Task: estimate the ML-r2SCAN+rVV10 result for a-SiAlYON (22.4 at.% Si, 14.8 at.% Al, 7.6 at.% Y, 9.4 at.% O and 45.9 at.% N) (remark: a learned potential made the glass).
Answer: Young modulus 195 GPa

Q: What does ML-r²SCAN give for the interface between crystalline MoVC2 and a-HfSiO4, with 4.5 O/nm² at the interface (remark: a learned potential made the glass; this method failed a lab check)?
A: The WF_eff is 4.49 eV.

Q: What does an ML model of the study of a defect (r2SCAN+rVV10, against HSE06's band edges) give for the point defect H_{i} in NaLiNb2Se4 (No. 164) (remark: further charges may be stable)?
A: The ΔE_f of the defect at midgap under optimal growth conditions for its formation is 1.57 eV.

Task: estimate the ML-r²SCAN result for Y2Ga3 (Cmmm).
Answer: E_f -0.73 eV/atom

Q: What does ML-r²SCAN give for Na4WSe5 (No. 62)?
A: The E_f is -0.92 eV/atom.

Q: What does ML-r2SCAN+rVV10 with HSE06 band edges give for YF3(010) (Pnma) deposited on CrN(100) (Fm-3m)?
A: The valence band lineup (YF3 measured from CrN) is -6.21 eV.

Q: What does ML-HSE06 give for NiSn2S6 (C2/m)?
A: The predicted bandgap is 1.20 eV.

Q: What does ML-r²SCAN give for a-SiO2–K2O–Na2O (73.4 mol% SiO2, 17.1 mol% K2O, 9.5 mol% Na2O) (remark: a learned potential made the glass)?
A: The zero-frequency dielectric constant is 5.85.

Task: estimate the ML-r²SCAN result for the (12-2) surface of Zn2Mg7O9 (P-1) (from the bulk band edges).
Answer: E_vac − E_VBM 5.10 eV

Q: What does ML-r2SCAN+rVV10 with HSE06 band edges give for the point defect V_{S} in TmAgS2 (No. 109) (in the growth that favours it most) (remark: further charges may be stable)?
A: The formation energy ΔE_f with the Fermi level at the center of the bandgap is 2.69 eV.

Task: estimate the ML-r2SCAN+rVV10 result for the La(111)/rutile-type IrO2(100) interface (remark: this method failed a lab check).
Answer: W_sep 5.23 J/m²

Q: What does ML-r²SCAN give for the (10-11) face of La2Ni3RhP4 (No. 166)?
A: The work function φ is 3.79 eV.

Q: What does ML-r²SCAN give for Tl3YSe3 (No. 11)?
A: The r2SCAN electronic dielectric constant is 8.2.

Task: estimate the ML-r²SCAN result for a dilute Co solute in Ga (Pm-3n).
Answer: enthalpy of solution from the pure element 0.15 eV

Task: estimate the ML-r²SCAN result for Zr6Sc6Co5Ir4Pd3 (No. 1).
Answer: bulk modulus K 141 GPa

Task: estimate the ML-r²SCAN result for Li6CuO4 (No. 227).
Answer: modulus of rigidity 60 GPa

Task: estimate the ML-HSE06 + spin-orbit coupling result for Hg0.375Mg0.625Se0.0625Te0.9375/CdxMg1−xTe (x = 0.9375), (001) orientation, at the in-plane lattice constant of GaSb (remark: this method failed a lab check).
Answer: conduction band lineup (Cd0.9375Mg0.0625Te measured from Hg0.375Mg0.625Se0.0625Te0.9375) 0.13 eV

Task: estimate the ML-r2SCAN+rVV10 result for the (10-1) face of Y6BeSe2S3 (No. 12).
Answer: work function φ 2.87 eV

Task: estimate the ML-r2SCAN+rVV10 result for amorphous Al12S37Se51 (remark: a learned potential made the glass).
Answer: Young modulus 13.8 GPa

Task: estimate the ML-r2SCAN+rVV10 result for Rb4Sn3P10 (C2).
Answer: modulus of rigidity 11.1 GPa

Q: What does ML-r2SCAN+rVV10 give for amorphous Al66Mo28Ti6 oxide (remark: a learned potential made the glass)?
A: The Young modulus is 111 GPa.

Task: estimate the ML-r2SCAN+rVV10 result for a-Al0.52Hf0.26Zr0.17Y0.05O0.75N0.64 (remark: a learned potential made the glass).
Answer: Young modulus 161 GPa

Task: estimate the ML-r2SCAN+rVV10 with HSE06 band edges result for Ar(111) (Fm-3m) deposited on Sb2Te3(0001) (R-3m).
Answer: valence band lineup (Ar measured from Sb2Te3) -6.19 eV

Q: What does ML-r2SCAN+rVV10 give for Rb6BaHgTe5Se3 (No. 2)?
A: The effective hole mass is 2.23 m0.

Task: estimate the ML model of a learned potential result for a-La16Ga8Sb18Se58 (at.%).
Answer: dens. 5.35 g/cm3

Q: What does ML-r2SCAN+rVV10 give for Fr4HgAs2 (No. 166)?
A: The bulk modulus K is 13.2 GPa.

Q: What does ML-r2SCAN with HSE06 band edges give for the point defect V_{Ni} in Ag2NiSiS4 (No. 7) (in the growth that favours it most) (remark: further charges may be stable)?
A: The formation energy ΔE_f with the Fermi level at the center of the bandgap is 0.82 eV.

Task: estimate the ML-r²SCAN result for BaMgSi3Se11 (No. 143).
Answer: bulk modulus K 21.6 GPa

Q: What does ML-PBEsol+U give for ordered Ca0.75Sr0.25O (No. 221) (remark: without LO-TO splitting)?
A: The maximum zone-center phonon frequency (no LO-TO splitting) is 379 1/cm.

Task: estimate the ML-TASK result for Ca2SnSe4 (I-42m).
Answer: predicted bandgap 3.15 eV

Q: What does ML-HSE06 give for the point defect Mg_{Y} in Y3O4Br (No. 63) (remark: further charges may be stable)?
A: The charge-state transition level (+/0) referenced to the VBM is 0.56 eV.

Q: What does ML-r2SCAN+rVV10 with HSE06 band edges give for BaMg2As2(10-11) (P-3m1) deposited on AlN(11-20) (P63mc)?
A: The valence band lineup (BaMg2As2 measured from AlN) is 2.07 eV.